Values estimated by a neural network for real and hypothetical materials (not calculations).

1. glassy Se-As-Ge-Si (17 at.% As, 16 at.% Ge and 10 at.% Si, balance Se): an ML model of a learned potential density 3.90 g/cm³
2. Cd3Sr4Rb2As3I7 in P1, no. 1: ML-r2SCAN+rVV10 estimated band gap 1.66 eV
3. CdS in P63/mmc, Cd vacancy: ML-r2SCAN with HSE06 band edges (remark: further charges may be stable) transition level above valence band (0/-1) 0.61 eV
4. Ta3N5(110)/Pt3Sn(111) interface: ML-r2SCAN+rVV10 (remark: this method failed a lab check) work of separation 1.56 J/m²
5. SnAlO3 in P-31m, no. 162, Y dopant on an O site (Y_O): ML-r2SCAN with HSE06 band edges (remark: further charges may be stable) transition level above valence band (0/-1) 2.98 eV
6. Rb3AuO(110) (Pm-3m) with a PbBrF(001) (P4/nmm) overlayer: ML-r2SCAN+rVV10 (remark: this method failed a lab check) work of separation 0.29 J/m²
7. amorphous Sb30Ga9Se61: ML-r2SCAN+D3 (remark: a learned potential made the glass) estimated gap without tail states 1.48 eV
8. glassy silicon tantalum strontium oxide (Si0.63Ta0.24Sr0.13O1.99): ML-r2SCAN (remark: a learned potential made the glass) formation energy -2.99 eV/atom
9. Cd(10-10)/ML HfSe2 junction: ML-r2SCAN+rVV10 unrelaxed work of separation 0.43 J/m²
10. AlN in Fm-3m, Si on Al's site: ML-HSE06 (remark: further charges may be stable) transition level above valence band (+1/0) 5.37 eV
11. BeAs2O6 in P-31m, no. 162: ML-r2SCAN+rVV10 bulk modulus 210 GPa
12. C11H11FN2OS in P-1, no. 2: ML-r2SCAN+rVV10 hole mass 9.2 m_e